formula; space group; method; ε0 − ε∞
Na₂O₃S; P-3; ML-r²SCAN; 4.37
CuO₄Sc₂; P2₁2₁2₁; ML-r²SCAN; 12.8
GaSnS3; P-31m; ML-r²SCAN and r²SCAN+rVV10; 8.3
Ce₃O₁₆P₄; P-1; ML-r²SCAN and HSE06; 8.3
Ga₃₁O₄₈Y; P1; ML-r²SCAN and r²SCAN+rVV10; 9.1
GdS₂Tl; R-3m; ML-r²SCAN+rVV10 and PBEsol; 15.8
SnN; C2/m; ML-r²SCAN and HSE06; 6.6
HfLiNaO₃; C2/c; ML-r²SCAN; 13.0
O₆Sb₂Se; P2₁2₁2; ML-r²SCAN and r²SCAN+rVV10; 11.2
Ac₂O₁₂W₃; Pbcn; ML-r²SCAN; 3.49
B₂GaO₆Y; R-3; ML-r²SCAN; 8.2
Be₅Se₂Te₃; C2; ML-r²SCAN and HSE06; 1.62
NiO₇SrV₂; P2/m; ML-PBEsol+U; 6.6
Se₈SiY₄; P6₃/mmc; ML-r²SCAN and r²SCAN+rVV10; 8.5
FNaO₂Sr₂; R-3m; ML-r²SCAN; 9.2
C₂₈H₃₄CuN₄O₆; P-1; ML-r²SCAN+rVV10 and HSE06; 1.04
NaAlTe2; C2; ML-r²SCAN; 4.8
AgCr₄GaO₈; F-43m; ML-r²SCAN and HSE06; 5.1
CaPbN2; Pbca; ML-r²SCAN; 11.4
GeO₆SrTi₂; Amm2; ML-r²SCAN; 11.3
CdGa₄Sb₄Se; R3m; ML-r²SCAN and r²SCAN+rVV10; 1.95
MgN₂Tc; P2/m; ML-r²SCAN; 19.6
Nb2O5; Pmmn; ML-r²SCAN; 20.6
CuNiO₂; R-3m; ML-r²SCAN+U and PBEsol+U; 2.93
K2MnPO3F4; P21/c; ML-r²SCAN+U and PBEsol+U; 4.15
AgAlO₂; I-42d; ML-r²SCAN; 5.1
Ca₂O₆WZn; Fm-3m; ML-r²SCAN; 39.1
As₂CaMgSr; Cmc2₁; ML-r²SCAN and r²SCAN+rVV10; 7.5
Hg₃MgTe₄; Pmn2₁; ML-r²SCAN and r²SCAN+rVV10; 6.2
InO₃Sc; Pnma; ML-r²SCAN+U and HSE06; 25.3
F₆Mg₂Zn; Pnnm; ML-r²SCAN; 3.28
Y3MnAlS7; P63; ML-r²SCAN and HSE06; 9.7